Estimated by a model fitted to DFT

## polar orthorhombic HfO2, diffusing B interstitials in charge state +1
surrogate r2SCAN results
activation energy for migration: 1.16 eV